# Properties predicted by machine learning for materials that may not exist (not simulated directly)

compound & space group & functional & remark & amorphous limit of the lattice thermal conductivity [W/m·K] \\
\hline
ScTaB$_{4}$ & Immm & ML-DFT-r2SCAN & probably metallic, and in good metals electrons carry most of the heat & 2.50 \\